Ba3Al2Zn2Ga4Cu8 (P2221) by ML-r2SCAN meta-GGA => states at Fermi level 0.411 per eV per atom
Pd8In2As (P4/mmm) by ML-r2SCAN meta-GGA => states at Fermi level 0.252 per eV per atom
Al11CoSi4 (#6) by ML-r2SCAN meta-GGA => states at Fermi level 0.271 per eV per atom
ordered Hf1.5Zr0.5Ga (#42) by ML-DFT (PBEsol) => states at Fermi level 0.90 per eV per atom
Co4GaGe3La2 (#115) by ML-r2SCAN meta-GGA => states at Fermi level 0.67 per eV per atom
Au2CuSc4Zn (#166) by ML-r2SCAN meta-GGA => states at Fermi level 0.61 per eV per atom
AlAu3GaSn3Zn4 (#119) by ML-r2SCAN meta-GGA => states at Fermi level 0.278 per eV per atom
K2IrBr2Cl4 (I4/mmm) by ML-r2SCAN+rVV10 => states at Fermi level 0.512 per eV per atom